Rough figures, taken from calculations and perturbed at random.

Our approximate HSE06 estimate of the conduction band discontinuity ΔE_c (positive if higher in Ge) for the interface between Ge and the Si(110) substrate is 0.00 eV.
In the case of the Y-Hf pair (Y_Al–Hf_Al) in aluminium nitride, the binding energy E_b for neutral defects (positive means attraction) from approximate HSE06 is 0.3 eV.
Using approximate r2SCAN (Ansatz, on a learned potential's structure, grain ang: 13, mesh ang: 32, relaxed ang: 9), we find that the segregation energy per defect for the Σ13(134) Ir grain boundary co-doped with C in interstitial position 3, F on the open Ir site and N on the tight Ir site is -1.48 eV.
Approximate r2SCAN puts the migration barrier ΔE_m in all three dimensions (upper limit) for B hopping between interstitial positions in bulk 2H-tungsten(IV) selenide (+1 charge state) at about 1.8 eV.
Estimated metastable (-/2-) thermodynamic transition level below the conduction band edge for substitutional Ba on the Hf site (Ba_Hf) in m-hafnium(IV) oxide (approximate HSE06): about 4.26 eV.
The approximate r2SCAN functional places the segregation energy E_seg from the AlAs interior for Mn in place of Al or Ga at the interface of AlAs on GaAs(001) (1.56×10¹⁴ per cm²) at about -0.1 eV.
Within the approximate r2SCAN approximation, the segregation energy E_seg from the GaSb interior for Si in place of Ga at the interface of InAs on GaSb(001) (1.33×10¹⁴ per cm²) takes the value about -0.04 eV.
If you need the minimum segregation energy for W alloyed with S (T = 750 K), approximate r2SCAN gives -3.7 eV.
The approximate HSE06 metastable (+/0) thermodynamic transition level above the valence band edge for the vacancy-As pair (V_Cd–As_Te) in cadmium(II) telluride (remark: the host may rearrange around As_Te–v_Cd(0); As_Te–v_Cd can rearrange into a lower defect) is 1.02 eV.
Approximate HSE06 + spin-orbit coupling puts the conduction band discontinuity ΔE_c (positive if higher in the second layer) for the SiGe (Ge content 18.75%)/SiGe (Ge content 37.5%) heterojunction grown on Si(001) at -0.21 eV.
